About these data: all values are estimated by a machine-learned model of the named method and are neither calculated nor measured. Some random noise has been added.

Here the relaxed separation work (lower of the values for leaving the impurity on the film or on the substrate) for the Rh (001)/LaAlO₃ (10-10) (rhombohedral perovskite type) stack with 8.6 atoms of chlorine per square nanometre between the layers (remark: not checked against measurements) is given by ML-estimated DFT (r2SCAN) as 0.16 J m-2.
Here the minimum segregation energy (interface minus semiconductor interior, at the most favourable site) for the AuCu₃/Si (001) interface with one fluorine atom in an interstitial position (remark: an idealized interface) is given by ML-estimated DFT (r2SCAN) as -0.9 eV.
Here the binding energy (positive if they attract) (between neutral defects) for a defect pair of magnesium on the hafnium site and a niobium interstitial in hafnon (HfSiO4) is given by ML-estimated hybrid DFT (HSE06) as 8.2 eV.
If ML-estimated hybrid DFT (HSE06) is used for a vacancy of O next to As on O's site in rhombohedral LaAlO3 (R-3c), the resulting binding energy of the complex (neutral defects, positive means attraction) is 4.1 eV.
With ML-estimated DFT (r2SCAN), the best-site segregation energy (interface minus semiconductor interior) for an interface between Ni₂Ge and Ge (110) containing fluorine at an interstitial site (remark: an idealized interface) is -1.0 eV.
If ML-estimated r²SCAN+rVV10 is used for the interface between Ag (001) and HfSi (111) (FeB type) containing a sheet density of 4.1e14 fluorine atoms per cm² (remark: this method has passed no lab check, and failed one on pairs that react), the resulting separation energy per unit area (after relaxation, impurity kept on the side that minimizes the energy) is about 1.2 J m-2.
The ML-estimated hybrid DFT (HSE06) result for the binding energy E$_b$ (neutral pair from neutral constituents, positive means attraction) of F on P's site next to interstitial vanadium in zinc-blende GaP (F-43m) is about 2.1 eV.
Property: binding energy (positive if they attract) (between neutral defects); system: tantalum at an interstitial site complexed with a silicon vacancy in silicon; ML-estimated hybrid DFT (HSE06) value: about 2.99 eV.
The ML-estimated r²SCAN+rVV10 result for the relaxed work of separation (cost per unit area of detaching the film, with the impurity on the more favourable face) of Ru (0001) on Nb₂O₅ (111) (B-type pentoxide type) with 7.9 atoms of zirconium per square nanometre where the two meet (remark: this method failed a lab check: a work of adhesion's change between two substrates) is 3.5 J m-2.
